Q: What does ML-r2SCAN+rVV10 give for Tl<sub>2</sub>In<sub>4</sub>Ga<sub>4</sub>Te<sub>19</sub> in #81 (remark: without LO-TO splitting)?
A: The highest Γ-point phonon frequency is 222 1/cm.

Task: estimate the ML-r2SCAN+rVV10 result for 1L SnO contacted by CuZn(110).
Answer: energy per unit area to separate the interface into unrelaxed slabs 0.91 J/m^2

Q: What does ML-GW (G0W0@r2SCAN) give for CsNbO<sub>2</sub> in #194?
A: The predicted band gap is 1.49 eV.

Task: estimate the ML-HSE06 result for Rb<sub>2</sub>K<sub>2</sub>V<sub>2</sub>O<sub>7</sub> in #5.
Answer: predicted band gap 5.18 eV

Q: What does ML-r²SCAN give for a (11-20)-oriented surface of Ta<sub>7</sub>Pd<sub>9</sub> in #157?
A: The surface energy γ is 2.15 J/m^2.

Q: What does ML-HSE06 + SOC give for a GaAs/In<sub>0.0625</sub>Al<sub>0.4375</sub>Ga<sub>0.5</sub>P<sub>0.75</sub>Sb<sub>0.25</sub> heterostructure, coherently strained to (001)-oriented GaAs (remark: this method failed a lab check)?
A: The hole barrier from GaAs into In<sub>0.0625</sub>Al<sub>0.4375</sub>Ga<sub>0.5</sub>P<sub>0.75</sub>Sb<sub>0.25</sub> is 0.13 eV.

Task: estimate the ML-r²SCAN result for LaZr<sub>2</sub>O<sub>3</sub> in #1.
Answer: formation energy per atom -2.94 eV atom⁻¹

Task: estimate the ML-r²SCAN result for Ba<sub>3</sub>ZrCdSO<sub>9</sub> in #148.
Answer: ε<sub>∞</sub> (r2SCAN) 4.09